These calculated values have been blurred a little, so none is exact.

Our approximate r2SCAN meta-GGA estimate of the change in band lineup (AlAs minus GaAs) for Fe in place of Al or Ga at the interface of AlAs on GaAs(001) (1.56×10¹⁴ per cm²) is 0.04 eV.
We report the approximate r2SCAN meta-GGA band offset shift (Si₀.₇₅Ge₀.₂₅ − Si) for Si₀.₇₅Ge₀.₂₅ on (001) Si with Pb substitution for either Ge or Si at the interface (1.69×10¹⁴ cm⁻²) (remark: the alloy is an ordered stand-in) as about 0.00 eV.
Approximate r2SCAN meta-GGA change in band lineup (AlAs minus GaAs) for the Fe-for-Al or Fe-for-Ga substitution at the heterointerface of AlAs on (001)-oriented GaAs (1.56×10¹⁴ cm⁻²): about 0.06 eV.
Question: For the Ga-for-Al or Ga-for-In substitution at the heterointerface of In₀.₅Al₀.₅As on (001)-oriented InP (1.43×10¹⁴ cm⁻²), what is the change in band lineup (In₀.₅Al₀.₅As minus InP) in approximate r2SCAN meta-GGA? Answer: 0.0 eV.
The approximate r2SCAN meta-GGA functional places the change in band lineup (AlN minus GaN) for the hydrogen interstitial at the interface between AlN and the GaN(0001) substrate (2.85×10¹⁴ cm⁻²) at about -0.16 eV.
System: the Ga-for-Al or Ga-for-In substitution at the heterointerface of In₀.₅Al₀.₅As on (001)-oriented InP (0.72×10¹⁴ cm⁻²); functional: approximate r2SCAN meta-GGA; change in band lineup (In₀.₅Al₀.₅As minus InP): about 0.0 eV.
